Surrogate-model predictions

ML-predicted r2SCAN+rVV10 predicts that C2/m Ni3Sn4(20-1) on Im-3m Mo(111) has a work of separation of 3.61 J m⁻². ML-predicted r2SCAN+rVV10 predicts that Fm-3m Cu(110) on I4/m Zr5Te4(100) has a work of separation of 1.11 J m⁻². ML-predicted r2SCAN+rVV10 predicts that a Ru(0001)/Si-terminated W5Si3(110) (W5Si3 type) stack (remark: this method has passed no lab check, and failed one on pairs that react) has a work of separation of 4.44 J m⁻². ML-predicted r2SCAN+rVV10 gives V3Sn(100) (Pm-3n) grown on In2O3(110) (Ia-3) (remark: this method failed a lab check: work of separation) a work of separation of 3.29 J m⁻². ML-predicted r2SCAN+rVV10 predicts that BaMg2Sb2(0001) (P-3m1) grown on BeO2H2(101) (P212121) has a work of separation of 0.7 J m⁻². ML-predicted r2SCAN+rVV10 predicts that Fd-3m TiW(110) [bcc (110)] on Fm-3m NaCl(110) (remark: this method failed a lab check: work of separation) has a work of separation of 0.64 J m⁻². ML-predicted r2SCAN+rVV10 gives ZnSnF6(01-12) (R-3) grown on LaAlO3(11-20) (R-3c) a work of separation of 1.36 J m⁻². ML-predicted r2SCAN+rVV10 gives TiAl(101) (P4/mmm) grown on VB2(10-11) (P6/mmm) a work of separation of 3.9 J m⁻². ML-predicted r2SCAN+rVV10 predicts that SrTl(111) (Pm-3m) grown on Pt2Si(112) (I4/mmm) has a work of separation of 2.27 J m⁻². ML-predicted r2SCAN+rVV10 predicts that CoGe2(110) (Cmce) grown on Na(110) (Im-3m) has a work of separation of 1.4 J m⁻². ML-predicted r2SCAN+rVV10 gives Pt(100) (Fm-3m) grown on TiSi(210) (Pnma) a work of separation of 4.85 J m⁻². ML-predicted r2SCAN+rVV10 predicts that TiSi2(001) (Cmcm) grown on Cu3Au(110) (Pm-3m) has a work of separation of 2.78 J m⁻².